HfO₂(010) [Pbca]/Rb₂TeCl₆(100) [Fm3̄m] heterojunction, coincidence cell 3 / ML-r²SCAN+rVV10 with HSE06 band edges / valence band offset Ev(HfO₂) − Ev(Rb₂TeCl₆) -0.39 eV
Bi₁₂GeO₂₀(100) [I23]/InSe(0001) [P6₃/mmc] heterojunction / ML-r²SCAN+rVV10 with HSE06 band edges / valence band offset Ev(Bi₁₂GeO₂₀) − Ev(InSe) -0.55 eV
F-43m InP(110) on C2/m Y2Si2O7(110) / ML-r²SCAN+rVV10 with HSE06 band edges / valence band offset Ev(InP) − Ev(Y₂Si₂O₇) 2.90 eV
GdGaO₃(100) [Pnma]/BiVO₄(111̄) [C2/c] heterojunction, coincidence cell 2 / ML-r²SCAN+rVV10 with HSE06 band edges (remark: 4f levels left out) / valence band offset Ev(GdGaO₃) − Ev(BiVO₄) -0.77 eV